Neural-network predictions for possibly hypothetical materials:

| compound | space group | functional | remark | highest phonon wavenumber at q = 0 (without LO–TO splitting) [cm-1] |
|---|---|---|---|---|
| Ba2SrMoO6 | R-3, rhombohedral | ML-r²SCAN | without LO-TO splitting | 783 |
| BaHg2AgBr8 | P-1, triclinic | ML-r²SCAN | without LO-TO splitting | 222 |